A fitted model's guesses for real and hypothetical materials.

I-42d CuInSe2(110) on C2/m BiS2(10-1) by ML-r²SCAN+rVV10 with HSE06 band edges → valence-band offset (film minus the substrate) 0.53 eV